Q: What does ML-DFT-r2SCAN give for Mn and Pd on each other's sites in MnPdGe [P-62m] (charge: 0)?
A: The energy required to interchange two atoms on nearby lattice sites is 0.50 eV.